Machine-learning estimates for real and hypothetical materials (not first-principles results).

Calculations on amorphous Sb39Si28Sn33 with ML-r2SCAN with HSE06's shift (remark: a learned potential made the glass; this method failed a lab check) yield an estimated optical band gap E_g from the Tauc plot of 0.27 eV.
Calculations on the (0001) surface of Ca3Bi2S6 [R-3m] with ML-r2SCAN+rVV10 yield an ionization energy of 6.68 eV.
Calculations on ordered Cd0.5Hg0.5Co2O4 [P1, triclinic] with ML-HSE06 yield a clamped-ion dielectric permittivity ε(∞) of 5.61.
With ML-r2SCAN, we obtain for the (010) surface of InScO4 [P21/c] a surface formation energy of 1.07 J/m^2.
Calculations on the β-(In0.125Ga0.875)2O3–β-Al1.25In0.25Ga0.5O3 heterointerface, (001) orientation, at the in-plane lattice constant of β-Al0.25Ga1.75O3 with an ML model of a dielectric-dependent hybrid+SOC (remark: this method failed a lab check) yield a valence band offset of β-In0.25Ga1.75O3 with respect to β-Al1.25In0.25Ga0.5O3 of 0.24 eV.
Calculations on a Cd-on-Ag antisite (CdAg) in Ag2CdPbS4 [Pmn21, orthorhombic] with ML-HSE06 (remark: further charges may be stable) yield a (0/+) charge transition level above the VBM of 0.83 eV.
With ML-r2SCAN, we obtain for Ti3Ir on 4H-SiC(000-1) a γ_int of 0.85 J/m^2.
Calculations on Si5H4O4 [Cmcm, orthorhombic] with ML-r2SCAN and r2SCAN+rVV10 yield a total (electronic + ionic) dielectric constant of 4.32.
With ML-r2SCAN, we obtain for Li6InN3 (010) [P-1, triclinic] a surface formation energy of 0.79 J/m^2.
With ML-r2SCAN+rVV10, we obtain for Al2InBSe2S4 [P-1, triclinic] a shear modulus of 19.2 GPa.
Calculations on rock salt-structured KCl (001) with a Pt (111) overlayer with ML-r2SCAN+rVV10 (remark: this method failed a lab check) yield a reversible work per unit area to separate the interface into two free surfaces of 0.50 J/m^2.
Calculations on Mn on P's site in InP [P63mc] (in the growth that favours it most) with ML-r2SCAN+rVV10 with HSE06 band edges (remark: further charges may be stable) yield a ΔH_f (E_F = E_VBM + E_g/2) of 1.69 eV.
Calculations on In0.4375Ga0.5625As0.1875P0.8125/Zn0.25Mg0.75S0.6875Se0.3125 on ZnTe(001) with ML-HSE06+SOC (remark: this method failed a lab check) yield a valence band offset of In0.4375Ga0.5625As0.1875P0.8125 with respect to Zn0.25Mg0.75S0.6875Se0.3125 of 1.44 eV.
With ML-r2SCAN+rVV10 with HSE06 band edges, we obtain for NaMgF3 (001) grown on Y2Si2O7 (110) a valence band offset of NaMgF3 with respect to Y2Si2O7 of -2.69 eV.
With ML-r2SCAN with HSE06 band edges, we obtain for ZrAl3 on GaN(10-10) (remark: this method failed a lab check) a φ_Bn of 0.72 eV.
With ML-r2SCAN and r2SCAN+rVV10, we obtain for La3CuSnS7 [P63, hexagonal] a total (electronic + ionic) dielectric constant of 15.5.